* ZnTa2O6 [P42/mnm, No. 136], Li_Zn center, in the growth regime where the defect forms most readily: ML-r2SCAN with HSE06 band edges (remark: further charges may be stable) defect formation energy at the valence band maximum (q = 0) 1.81 eV
* Na2Ca2(SO4)3 [Pbcn], Mn on O's site, in the growth that favours it most: ML-r2SCAN with HSE06 band edges (remark: further charges may be stable) defect formation energy at the valence band maximum (q = 0) 2.78 eV
* GeAsS [Pnna, No. 52], H_i center, in the growth regime where the defect forms most readily: ML-r2SCAN+rVV10 with HSE06 band edges (remark: further charges may be stable) defect formation energy at the valence band maximum (q = 0) 2.08 eV
* CaZnGe2P4 [I-42d, No. 122], Li_Zn center, in the growth regime where the defect forms most readily: ML-r2SCAN with HSE06 band edges (remark: further charges may be stable) defect formation energy at the valence band maximum (q = 0) 1.04 eV
* BaZnAsF [P4/nmm, No. 129], Gd_Ba center, in the growth regime where the defect forms most readily: ML-r2SCAN with HSE06 band edges (remark: further charges may be stable) defect formation energy at the valence band maximum (q = 0) 0.76 eV
* Sr2PoBiSb [Cmc21], Pb on Bi's site, in the growth that favours it most: ML-r2SCAN+rVV10 with HSE06 band edges (remark: further charges may be stable) defect formation energy at the valence band maximum (q = 0) 0.51 eV
* NaLiNpF6 [P-31c, No. 163], Vac_Na center, in the growth regime where the defect forms most readily: ML-r2SCAN with HSE06 band edges (remark: further charges may be stable) defect formation energy at the valence band maximum (q = 0) 1.65 eV
* Zn4(P2S6)3 [C2/m, No. 12], F_S center, in the growth regime where the defect forms most readily: ML-r2SCAN+rVV10 with HSE06 band edges (remark: further charges may be stable) defect formation energy at the valence band maximum (q = 0) 1.37 eV
* GaAs [P63mc, No. 186], Si_As center, in the growth regime where the defect forms most readily: ML-r2SCAN with HSE06 band edges (remark: further charges may be stable) defect formation energy at the valence band maximum (q = 0) 0.90 eV
* FrK5I6 [C2/m, No. 12], Y_Fr center, in the growth regime where the defect forms most readily: ML-r2SCAN+rVV10 with HSE06 band edges (remark: further charges may be stable) defect formation energy at the valence band maximum (q = 0) 1.87 eV
* GaAlAs2 [I-42d, No. 122], Al_Ga center, in the growth regime where the defect forms most readily: ML-r2SCAN with HSE06 band edges (remark: further charges may be stable) defect formation energy at the valence band maximum (q = 0) -0.02 eV
* P2Se3 [P21/c], Br on Se's site, in the growth that favours it most: ML-r2SCAN+rVV10 with HSE06 band edges (remark: further charges may be stable) defect formation energy at the valence band maximum (q = 0) 1.52 eV
* H2PdO2 [Immm, No. 71], Pd_i center, in the growth regime where the defect forms most readily: ML-r2SCAN with HSE06 band edges (remark: further charges may be stable) defect formation energy at the valence band maximum (q = 0) 3.50 eV
* FeInO3 [Pna21, No. 33], Al_Fe center, in the growth regime where the defect forms most readily: ML-r2SCAN with HSE06 band edges (remark: further charges may be stable) defect formation energy at the valence band maximum (q = 0) 0.58 eV
* Zn2Ge2As3P [C2, No. 5], Ni_Zn center, in the growth regime where the defect forms most readily: ML-r2SCAN with HSE06 band edges (remark: further charges may be stable) defect formation energy at the valence band maximum (q = 0) 0.98 eV
* ZnSe [P63mc, No. 186], In_Zn center, in the growth regime where the defect forms most readily: ML-r2SCAN with HSE06 band edges (remark: further charges may be stable) defect formation energy at the valence band maximum (q = 0) 1.19 eV
* Cu2CdSnSe2S2 [C2, No. 5], Al_Sn center, in the growth regime where the defect forms most readily: ML-r2SCAN with HSE06 band edges (remark: further charges may be stable) defect formation energy at the valence band maximum (q = 0) 1.05 eV
* InSbS3 [Pnma], Ge on Sb's site, in the growth that favours it most: ML-r2SCAN+rVV10 with HSE06 band edges (remark: further charges may be stable) defect formation energy at the valence band maximum (q = 0) 1.05 eV
* Ca8Se7S [P-1], S on Se's site, in the growth that favours it most: ML-r2SCAN+rVV10 with HSE06 band edges (remark: further charges may be stable) defect formation energy at the valence band maximum (q = 0) 0.03 eV
* Cs2PbGe [Ibca, No. 73], Bi_Ge center, in the growth regime where the defect forms most readily: ML-r2SCAN+rVV10 with HSE06 band edges (remark: further charges may be stable) defect formation energy at the valence band maximum (q = 0) 0.71 eV
* Cd4MnS5 [R3m, No. 160], S_i center, in the growth regime where the defect forms most readily: ML-r2SCAN with HSE06 band edges (remark: further charges may be stable) defect formation energy at the valence band maximum (q = 0) 1.32 eV
* scheelite SmVO4, Sm_i center, in the growth regime where the defect forms most readily: ML-r2SCAN with HSE06 band edges (remark: further charges may be stable) defect formation energy at the valence band maximum (q = 0) 5.25 eV
* Mg2HfS4 [Pnma, No. 62], Nb_Hf center, in the growth regime where the defect forms most readily: ML-r2SCAN with HSE06 band edges (remark: further charges may be stable) defect formation energy at the valence band maximum (q = 0) 0.87 eV
* BeCl2 [Ibam, No. 72], Ga_Be center, in the growth regime where the defect forms most readily: ML-r2SCAN+rVV10 with HSE06 band edges (remark: further charges may be stable) defect formation energy at the valence band maximum (q = 0) 1.91 eV
* Zn2Ge2AsP3 [C2, No. 5], As_P center, in the growth regime where the defect forms most readily: ML-r2SCAN with HSE06 band edges (remark: further charges may be stable) defect formation energy at the valence band maximum (q = 0) 0.00 eV
* La3AgSiS7 [P63], Sr on Ag's site, in the growth that favours it most: ML-r2SCAN with HSE06 band edges (remark: further charges may be stable) defect formation energy at the valence band maximum (q = 0) 3.12 eV
* Ca4Mg2SnGeTe8 [C2, No. 5], N_Te center, in the growth regime where the defect forms most readily: ML-r2SCAN+rVV10 with HSE06 band edges (remark: further charges may be stable) defect formation energy at the valence band maximum (q = 0) 2.85 eV
* M-type TbTaO4, N_O center, in the growth regime where the defect forms most readily: ML-r2SCAN with HSE06 band edges (remark: further charges may be stable) defect formation energy at the valence band maximum (q = 0) 2.38 eV
* Sr2Sn [Pnma], Be on Sr's site, in the growth that favours it most: ML-r2SCAN with HSE06 band edges (remark: further charges may be stable) defect formation energy at the valence band maximum (q = 0) 1.70 eV
* Tl4Sn3Se6S6 [P1], interstitial Se, in the growth that favours it most: ML-r2SCAN with HSE06 band edges (remark: further charges may be stable) defect formation energy at the valence band maximum (q = 0) 0.82 eV
* Ag2CdGeTeSe3 [Cm], N on Se's site, in the growth that favours it most: ML-r2SCAN+rVV10 with HSE06 band edges (remark: further charges may be stable) defect formation energy at the valence band maximum (q = 0) 3.16 eV
* GeC [P3m1, No. 156], Sb_C center, in the growth regime where the defect forms most readily: ML-r2SCAN with HSE06 band edges (remark: further charges may be stable) defect formation energy at the valence band maximum (q = 0) 4.85 eV